All results below come from a machine-learned surrogate that estimates what the named method would give; none is a calculation or measurement. Some random noise has been added.

For the interfacial work of separation (both surfaces relaxed, impurity retained by the one that binds it more strongly) of a layer of Sn(100) on a substrate of β-silicon nitride-type Si3N4(0001) with 0.81 ML of Al sandwiched between them (remark: this method failed its lab check), ML-estimated r2SCAN+rVV10 yields 1.32 J/m².
We consider La(111) bonded to Hf-ended SrHfO3(010) (orthorhombic perovskite structure) with H at an areal density of 10.5 nm^-2 in between (remark: not checked against measurements), for which the ML-estimated r2SCAN relaxed separation work is 1.0 J/m².
Checked the ML-estimated r2SCAN relaxed work of adhesion for a layer of Pt(111) on a substrate of ZrO2(001) (tetragonal zirconia structure) with a sheet density of 1.0e15 S atoms per cm² sandwiched between them (remark: not checked against measurements) and got 0.2 J/m2.
For rhombohedral trifluoride-type AlF3(01-12) coated with Pb(111), with an amount of H equivalent to 1.11 ML at the boundary (remark: this method failed a lab check: a work of adhesion's change between two substrates), we find the ML-estimated r2SCAN+rVV10 relaxed separation work (lower of the values for leaving the impurity on the film or on the substrate) to be about 0.5 J/m2.
With the ML-estimated r2SCAN functional, the work of separation (relaxed separated slabs minus the joined interface, per unit area, with the impurity on its preferred side) for the Al3Sc(111)/TiSi2(111) (C54 structure) boundary decorated with 5.2 atoms/nm² of S (remark: not checked against measurements) works out to 0.67 J/m2.
With exchange and correlation described by ML-estimated r2SCAN+rVV10, the relaxed interfacial work of separation for Al-ended 312 MAX-type Ti3AlC2(0001) covered first with 1.1e15 H atoms per square centimetre and then with Ir(111) (remark: this method has passed no lab check, and failed one on pairs that react) is 3.0 J/m².
The value we adopt for the ML-estimated r2SCAN+rVV10 relaxed separation work (lower of the values for leaving the impurity on the film or on the substrate) of Ni(001) bonded to SrO-ended cubic perovskite-type SrTiO3(001) with H at 4.0 atoms per nm² in between (remark: this method failed a lab check: a work of adhesion's change between two substrates) is 0.8 J/m2.
Method: ML-estimated r2SCAN+rVV10; property: relaxed separation work; structure: the Pt(111)/SrMoO4(001) (scheelite structure) stack with 4.6e14 atoms/cm² of Ti between the layers (remark: this method failed a lab check: a work of adhesion's change between two substrates); value: 1.79 J/m².
For a system consisting of Au(111) on Ti-ended PbTiO3(100) (tetragonal perovskite structure) with 3.1e14 O atoms per square centimetre where the two meet (remark: not checked against measurements), the ML-estimated r2SCAN interfacial work of separation is about 0.55 J/m2.
The ML-estimated r2SCAN work of separation after relaxation for the interface between TiAl(101) and ZrO2-ended cubic perovskite-type BaZrO3(001) containing an amount of S equivalent to 0.79 ML (remark: not checked against measurements) is 0.2 J/m².
ML-estimated r2SCAN+rVV10 puts the relaxed separation work for the Pd(001)/Pd-ended PdCoO2(0001) (delafossite structure) stack with S at a coverage of 1/4 ML between the layers (remark: this method has passed no lab check, and failed one on pairs that react) at about 3.3 J/m².
What does ML-estimated r2SCAN give for the relaxed work of separation (impurity left on the energetically preferred surface) of anti-rutile-type Ti2N(101) coated with TiAl(101), with a sheet density of 2.6e14 F atoms per cm² at the boundary (remark: not checked against measurements)? 1.9 J/m².
The interfacial work of separation obtained with ML-estimated r2SCAN for fluorite-type CaF2(111) covered first with Cl at 3/4 monolayer coverage and then with Ru(0001) (remark: not checked against measurements) is about 0.1 J/m².
For the relaxed work of separation for the interface between Zn(0001) and B-ended W2B(001) (CuAl2 structure) containing C at 9.7 atoms per nm² (remark: not checked against measurements), the ML-estimated r2SCAN value is about 1.18 J/m².
Here the relaxed separation work for Bi(0001) in contact with Sc-ended ScB2(0001) (aluminium diboride structure) across an interface containing C at a coverage of 1.14 ML (remark: this method has passed no lab check, and failed one on pairs that react) is given by ML-estimated r2SCAN+rVV10 as about 1.1 J/m².
The separation energy per unit area (after relaxation, impurity kept on the side that minimizes the energy) that ML-estimated r2SCAN+rVV10 assigns to a film of Zn(0001) on MoSi2(110) (molybdenum disilicide structure) with N at 0.38 monolayer coverage at the interface (remark: this method has passed no lab check, and failed one on pairs that react) is 1.1 J/m².
